F-43m GaP(110) on P21/m ZrSe3(001), fit 2; ML-r²SCAN+rVV10 with HSE06 band edges; valence offset (film less substrate) 0.22 eV
Ba4SrGe3 [I4/mcm]; ML-DFT-r2SCAN; predicted band gap 0.00 eV
ordered Ta₃Ti₂SiTe₆.₅Se₃.₅ [P-4m2, no. 115]; ML-DFT-r2SCAN; formation energy -0.71 eV/atom
Si₂Ac₂O₇/4H-SiC interface; ML-r²SCAN with hybrid band edges (remark: a learned potential made the glass; this method failed a lab check); electron barrier 1.59 eV
SrS₂ [C2/c, no. 15], at a temperature of 300 K; ML-DFT-r2SCAN; isotopically pure lattice thermal conductivity 4.3 W/(m K)
melt-quenched amorphous Si-H-N (35 at.% H and 23 at.% N, balance Si, 2.726 g/cm3); ML-r²SCAN+rVV10 (remark: a learned potential made the glass); formation energy -0.25 eV/atom
ThSiPdPt3S8 [P2/c], (010) surface, from the bulk band edges; ML-r²SCAN+rVV10; ionization potential 5.80 eV
ordered MgTe₀.₅Se₀.₅ [Cm, no. 8], Cl atom occupying a Te lattice site (Cl_{Te}), in the growth limit that most favours this defect; ML-r²SCAN+rVV10 with HSE06 band edges (remark: further charges may be stable); formation energy with Fermi level in mid gap 0.22 eV
Hf₂ScSb [P4₂/mmc, no. 131]; ML-DFT-PBEsol; bulk modulus 102 GPa
LaY3B24 [Pmmm]; ML-DFT-r2SCAN; plasma frequency 5.35 eV
AgNbO₃/Ba₀.₅Sr₀.₅ZrO₃ heterojunction (substrate: SrSnO₃(001)); an ML model of a dielectric-dependent hybrid with spin–orbit coupling (remark: this method failed a lab check); hole barrier from the first layer into the second 1.19 eV
melt-quenched amorphous Zr₀.₅₂Nb₀.₂₇Ca₀.₂₁O₁.₉₂₅; ML-r²SCAN with HSE06's shift (remark: a learned potential made the glass; this method failed a lab check); predicted Tauc gap 4.57 eV
In₇Mn₈HoO₂₄ [P2₁/m, no. 11]; ML-r²SCAN+U; electron effective mass 1.75 m_e
Zn6Ag5 [Immm], (001) surface; ML-DFT-r2SCAN; adsorption energy of OOH by r2SCAN 3.36 eV
BaSn₀.₂₅Ti₀.₇₅O₃/SrTiO₃ heterojunction (substrate: PrScO₃(001)); an ML model of a dielectric-dependent hybrid with spin–orbit coupling (remark: this method failed a lab check); hole barrier from the first layer into the second -0.33 eV
TaN (10-10) (P-6m2) on a NbSe₂ (0001) (P6₃/mmc) substrate; ML-r²SCAN+rVV10 (remark: this method failed a lab check); work of separation 0.44 J/m²